Estimates for ideal, clean interfaces

Ta$_{2}$Ni(110)/Re(0001) stack
functional: surrogate r2SCAN+rVV10
work of separation: 5.66 J/m²